Within ML-r²SCAN, from the Fermi surface, rhombohedral Ba₄PbBi₂CoO₁₂ (space group R3̄) is found to have a mean plasma energy ħω_p of 1.6 eV.

monoclinic Bi₄As₇P (space group Cm) was studied in ML-r²SCAN+rVV10, where its plasma energy equals 1.3 eV.

Within ML-r2SCAN, tetragonal Y₅AlSe₄ (space group I4/m) is found to have a plasma energy of 3.7 eV.

Within ML-r2SCAN, Si4GaSb2 (space group I4/mcm) is found to have a plasma energy of 3.3 eV.

cubic WMnRuGa (space group F4̄3m) was studied in ML-r2SCAN, where its plasma energy equals 2.1 eV.

orthorhombic La₃Te₄Bi (space group Immm) was studied in ML-r2SCAN, where its plasma energy equals 3.2 eV.

Within ML-r2SCAN, LaCu4P2 (space group P42/mnm) is found to have a plasma energy of 3.5 eV.

Within ML-r2SCAN, orthorhombic Zr₆IrPd₅ (space group Immm) is found to have a plasma energy of 4.3 eV.

Y2MgAg5 (space group I4/mmm) was studied in ML-r2SCAN, where its plasma energy equals 4.5 eV.

Within ML-r2SCAN, trigonal Hf₂Sc₂Ga₂NiIr (space group P3̄m1) is found to have a plasma energy of 2.9 eV.

Within ML-r2SCAN, LaNiPt3B (space group P6/mmm) is found to have a plasma energy of 3.5 eV.

Within ML-r2SCAN, Ca2IrO3 (space group Immm) is found to have a plasma energy of 3.9 eV.